ML-r2SCAN+rVV10 gives the (10-1) surface of ScSe4 [C2/c] a tensile surface stress averaged over directions of 0.1 N/m. ML-r2SCAN predicts that ordered Ba0.5Ca0.5GeO3 [Cc] has a hole density of states mass of 8 m_e.